Estimates for ideal, clean interfaces

R-3m KPrTe2(10-14)/P-4m2 InGaP2(100) [zincblende (110)] interface by ML-predicted r²SCAN+rVV10 -> interfacial work of separation 0.43 J/m^2
I-42d CdSnP2(110)/F-43m BeTe(110) interface by ML-predicted r²SCAN+rVV10 -> interfacial work of separation 1.41 J/m^2
Pbcn Mo2C(101) on Pm-3m NiAl(111) by ML-predicted r²SCAN+rVV10 -> interfacial work of separation 4.27 J/m^2
Cmcm Pd3S(001)/Fd-3m LuIr2(110) interface by ML-predicted r²SCAN+rVV10 -> interfacial work of separation 3.91 J/m^2
Im-3m Nb(110)/Cmcm Pd3S(001) interface by ML-predicted r²SCAN+rVV10 -> interfacial work of separation 3.84 J/m^2
R-3m Bi(01-12)/I4_1/amd LuVO4(110) interface by ML-predicted r²SCAN+rVV10 (remark: this method failed a lab check: work of separation) -> interfacial work of separation 0.28 J/m^2
Imm2 Cu2SnTe3(101)/R-3m PdCoO2(01-12) interface by ML-predicted r²SCAN+rVV10 -> interfacial work of separation 1.04 J/m^2
Pm-3m LaZn(110) on I41/a CaWO4(001) by ML-predicted r²SCAN+rVV10 (remark: this method failed a lab check: work of separation) -> interfacial work of separation 1.11 J/m^2
Fm-3m Rh(111)/Pm-3m SrMnO3(111) interface by ML-predicted r²SCAN+rVV10 (remark: this method failed a lab check: work of separation) -> interfacial work of separation 2.29 J/m^2
I4/mcm Pt3Ge(211)/P6_3/mmc Tc(0001) interface by ML-predicted r²SCAN+rVV10 -> interfacial work of separation 4.39 J/m^2
P6_3/mmc Zn(0001)/Pm-3m ScPt(110) interface by ML-predicted r²SCAN+rVV10 -> interfacial work of separation 2.02 J/m^2
Pnma SrNbO3(010)/Fm-3m NdSe(100) interface by ML-predicted r²SCAN+rVV10 -> interfacial work of separation 2.43 J/m^2
Fm-3m NiSi2(111)/Fm-3m CoSi2(110) interface by ML-predicted r²SCAN+rVV10 -> interfacial work of separation 2.46 J/m^2
Im-3m Na(110)/Pnma SrSnO3(010) interface by ML-predicted r²SCAN+rVV10 (remark: this method failed a lab check: work of separation) -> interfacial work of separation 1.87 J/m^2
P4_2/mnm RuO2(110)/Fm-3m NaF(100) interface by ML-predicted r²SCAN+rVV10 (remark: this method failed a lab check: work of separation) -> interfacial work of separation 0.67 J/m^2
Cmcm ScGe(001) on Fm-3m RbF(100) by ML-predicted r²SCAN+rVV10 (remark: this method failed a lab check: work of separation) -> interfacial work of separation 0.71 J/m^2
R-3m Ba2NF(0001) on P-3m1 Ge2As2Te5(0001) by ML-predicted r²SCAN+rVV10 -> interfacial work of separation 0.57 J/m^2
Ba(110)–rutile-type MgF2(110) interface by ML-predicted r²SCAN+rVV10 (remark: this method failed a lab check: a work of adhesion's change between two substrates) -> interfacial work of separation 0.57 J/m^2
P6_3/mmc Ru(10-10)/P6_3/mcm Hf5Si3(10-11) interface by ML-predicted r²SCAN+rVV10 -> interfacial work of separation 4.87 J/m^2
I4/mcm Hf2Ge(112)/Pm-3m ThTe(110) interface by ML-predicted r²SCAN+rVV10 -> interfacial work of separation 2.48 J/m^2
Pa-3 PdSb2(100) on R-3m As(0001) by ML-predicted r²SCAN+rVV10 -> interfacial work of separation 0.44 J/m^2
Zn(0001)–BaO-ended cubic perovskite-type BaTiO3(001) interface by ML-predicted r²SCAN+rVV10 (remark: this method failed a lab check: a work of adhesion's change between two substrates) -> interfacial work of separation 0.58 J/m^2
P-6m2 ZrTe(10-10)/Aem2 Bi2TeO5(100) interface by ML-predicted r²SCAN+rVV10 (remark: this method failed a lab check: work of separation) -> interfacial work of separation 0.3 J/m^2
P6/mmm MgB2(10-11)/P-3m1 TiTe2(0001) interface by ML-predicted r²SCAN+rVV10 -> interfacial work of separation 0.78 J/m^2